These calculated values have been blurred a little, so none is exact.

In the case of phosphorus at the silicon position in hafnon (hafnium silicate) (remark: some electrons of P_Si(-3) may be the host's own), the Ec − ε(-1/-3) from approximate HSE06 is 1.03 eV.
Within the approximate HSE06 approximation, the Ec − ε(+2/+1) for N on O's site next to N on O's site in Si2N2O (Cmc21) takes the value about 6.2 eV.
For the yttrium-vacancy pair (Y_{Al}–V_{N}) in w-aluminum nitride, the Ec − ε(+3/+2) expected from approximate HSE06 is about 4.77 eV.
The predicted Ec − ε(+2/+1) for the aluminum-titanium pair (Al_{Mg}–Ti_{Mg}) in rock-salt magnesium oxide, using approximate HSE06, is 2.14 eV.
Evaluating the Ec − ε(0/-1) for Ge on Si's site next to Sc on Si's site in 4H-SiC (P63mc) with approximate HSE06 gives 2.18 eV.
If you need the Ec − ε(0/-1) for sodium at the calcium position in CaF₂ (calcium fluoride) (Fm3̄m), approximate HSE06 gives 8.0 eV.
